Approximate values: calculated results with some random noise added.

In the approximate r²SCAN description of interstitial K diffusion in stannic oxide (P42/mnm, #136, rutile, 1+ charge state), the upper-bound estimate of the three-dimensional migration energy barrier is about 2.26 eV.
The approximate r²SCAN number for the impurity segregation energy (interface minus bulk GaAs) of Se replacing As at the interface between Al0.25Ga0.75As and the GaAs(001) substrate (incorporated dose: 0.78x10^14 at/cm2) is -0.09 eV.
With approximate r2SCAN (VASP, on a learned potential's structure, mesh ang: 32), the per-defect segregation energy for a Σ7(123) grain boundary in Cu with C at interstitial sites 1 and 2 is about -0.78 eV.
Estimated metastable (+5/+6) defect level above the top of the valence band for a N_O-H_i pair in polar orthorhombic hafnium dioxide (Pca21, #29) (remark: the host may rearrange around N_O–H_i(+6); N_O–H_i(+6) may not be converged) (approximate HSE06): 0.73 eV.
Evaluating the impurity segregation energy (interface minus bulk Al0.25Ga0.75N) for In in place of Al or Ga at the interface of Al0.25Ga0.75N on GaN(0001) (2.85×10¹⁴ per cm²) with approximate HSE06 gives -0.01 eV.
Q: What is the approximate HSE06 highest transition-state energy among solute hops for N migration by the vacancy mechanism in LiTaO3 (R3c, rhombohedral, on O's site, paired with a vacancy of O, charge +1)? A: 1.7 eV.
In the case of Ga migration by the interstitial mechanism in SiC (P63mc, 4H, charge +3), the migration energy in the (0 0 1) plane from approximate r²SCAN is about 1.44 eV.
[approximate r2SCAN (VASP, on a learned potential's structure, cutoff ev: 450, mesh ang: 32)] The per-defect segregation energy for the Cu Σ3(110) twist GB (structure 2) containing interstitial S at site 3 and a monovacancy on the small-volume site is about -0.87 eV.
According to approximate r²SCAN, the segregation energy from bulk Ge for Te in place of Ge or Si at the interface of Ge on Si(110) (0.8×10¹⁴ per cm²) equals about 0.08 eV.
For P on N's site next to Si on Ga's site in wurtzite GaN (P63mc), the approximate HSE06 binding energy (P_N× + Si_Ga• -> (P_N-Si_Ga)•, energy cost of separating the pair) is about -0.07 eV.
Turning to a La_Hf-Si_Hf pair in o-hafnium dioxide (Pca21, #29) (remark: the host may rearrange around La_Hf–Si_Hf(+1); the host may rearrange around La_Hf–Si_Hf(+2)), the approximate PBE0 (+1/+2) defect level above the top of the valence band amounts to 1.20 eV.
Evaluating the highest transition-state energy among solute hops for Ti-vacancy-assisted migration of Ti-site Si in titanium monocarbide (Fm-3m, #225, rock-salt) (remark: The C atoms round a vacancy of Ti can bond to each other in many ways, of which a search meets only some) with approximate r²SCAN gives about 4.70 eV.
Note that the approximate PBE0 (−2/−1) defect level above the top of the valence band for an In_Sn-In_Sn pair in cassiterite (stannic oxide) is 1.7 eV.
